ML estimates for possibly hypothetical materials

We ran ML-DFT (r2SCAN) on non-crystalline MgLaSiOx (Mg:La:Si = 67:24:9) (remark: a learned potential made the glass) and found that its static k value is 14.3.
We ran ML-DFT (r2SCAN) on non-crystalline ZnInSiGaOx (Zn:In:Si:Ga = 54:28:12:6) (remark: a learned potential made the glass) and found that its static k value is 12.6.
When intermetallic Mn16Al8FeW7 [Fm-3m, No. 225] is calculated with ML-DFT (r2SCAN), the plasma energy is 2.28 eV.
When the MgCu2/ZnS (110) interface is calculated with ML-r2SCAN with HSE06 band edges (remark: this method failed a lab check), the n-type barrier height is 1.29 eV.
When Rb2TaMnIn3Pt3S16 [P21/m, No. 11] is calculated with ML-r2SCAN+rVV10, the electron effective mass m* is 2.39 m_0.
When TlIn(BO3)2 [R32, No. 155] is calculated with ML-DFT (r2SCAN), the bulk modulus K is 159 GPa.
We ran ML-DFT (r2SCAN) on the (103) facet of niobium thallium sulfide (Nb4TlS2) [I4/mmm, No. 139] and found that its E_surf is 1.04 J/m2.
We ran ML-DFT (r2SCAN) on Na3AsS4 (sodium thioarsenate) [I-43m, No. 217] (remark: without LO-TO splitting) and found that its highest-frequency Γ mode without LO–TO splitting is 406 cm⁻¹.
We ran an ML model of a dielectric-dependent hybrid+SOC on the β-Al1.25In0.5Ga0.25O3–β-(AlxGa1−x)2O3 (x = 0.375) heterointerface, strained to β-AlIn0.5Ga0.5O3 (−201) (remark: this method failed a lab check) and found that its CBO (second layer relative to the first layer) is -0.15 eV.
We ran ML-DFT (r2SCAN) on Bi5Zn3 [P4/mmm] and found that its shear modulus is 10.8 GPa.
We ran ML-r2SCAN with hybrid band edges on amorphous Sc0.5Zr0.5O1.5N0.17 on monolayer MoSe2 (remark: a learned potential made the glass; this method failed a lab check) and found that its conduction-band offset ΔE_c (insulator minus the semiconductor) is 1.81 eV.
We ran ML-DFT (r2SCAN) on Zn4CdGeS7 [P-1, No. 2] and found that its formation energy from the elements is -0.78 eV/atom.
We ran ML-DFT (r2SCAN) on Ti4Te4PdPt3 [P6222] and found that its ε(0) is 31.2.
When NaAg3Ge2O6 [P42/mcm, No. 132] is calculated with ML-r2SCAN+U, with HSE06's ε∞, the ε(0) is 7.8.
When the (116) surface of U3Ru4Ge7 [I4/mmm] is calculated with ML-RPBE, the DFT (RPBE) adsorption energy for O* is -1.67 eV.
When SrPb2O5 [Cmce] is calculated with ML-DFT (r2SCAN), the isotropic average of the lattice thermal conductivity tensor at 300 K without isotopic disorder (phonon Boltzmann equation, r2SCAN meta-GGA) is 1.88 W m⁻¹ K⁻¹.
When the K (110) [Im-3m]/Cr2O3 (01-12) [R-3c] interface is calculated with ML-r2SCAN+rVV10 with HSE06 band edges (remark: this method failed a lab check), the n-type barrier height is 1.45 eV.
We ran ML-DFT (r2SCAN) on lanthanum manganese scandium sulfide (La3MnScS7) [P63, No. 173] (evaluated at temperature T = 300 K) and found that its isotopically pure κ_ph is 1.53 W m⁻¹ K⁻¹.
When a crystalline WZrN2 gate on a-SiO2 is calculated with ML-DFT (r2SCAN) (remark: a learned potential made the glass), the rigid work of separation is 0.83 J/m2.
We ran ML-DFT (r2SCAN) on scandium chromium oxide (ScCr3O9) [P-3m1, No. 164] (remark: without LO-TO splitting) and found that its highest-frequency Γ mode without LO–TO splitting is 1023 cm⁻¹.
When Sm2Dy3B5Rh15(10-10) [P321, No. 150] is calculated with ML-DFT (r2SCAN), the E_surf is 2.08 J/m2.
When non-crystalline tellurium titanium oxide (Te0.88Ti0.12O2) is calculated with ML-r2SCAN with HSE06's shift (remark: a learned potential made the glass; this method failed a lab check), the predicted optical gap E_opt from Tauc extrapolation is 3.53 eV.
We ran ML-DFT (r2SCAN) on non-crystalline In–W–Se (17 at.% In, 6 at.% W and 77 at.% Se) (remark: a learned potential made the glass) and found that its static k value is 14.6.
When intermetallic Hf2MnIr(101) [P4/mmm, No. 123] is calculated with ML-DFT (r2SCAN), the electron work function is 3.70 eV.